Values estimated by a neural network for real and hypothetical materials

Formula & Symmetry & System & Functional & Remark & Result \\
\hline
I-42m Cu2HgGeS4(001) on Fm-3m CeO2(111) & - & - & ML-r²SCAN+rVV10 with HSE06 band edges & - & valence band lineup (Cu$_2$HgGeS$_4$ measured from CeO$_2$) 2.04 eV \\
Bi$_4$As$_2$S$_3$ & #164 & neutral vacant sulfur site (Va$_\text{S}$), S-rich limit & ML-r²SCAN+rVV10 & - & E$_f$ 1.55 eV \\
non-crystalline Al$_9$Sb$_7$Se$_{44}$Si$_{40}$ & - & - & ML-r²SCAN+rVV10 & a learned potential made the glass & mass per unit volume 3.57 g/cm3 \\
non-crystalline P$_{0.87}$Ta$_{0.08}$B$_{0.05}$O$_x$N$_y$ (N/(N+O) = 0.5) & - & - & ML-r2SCAN & a learned potential made the glass & zero-frequency dielectric constant 7.48 \\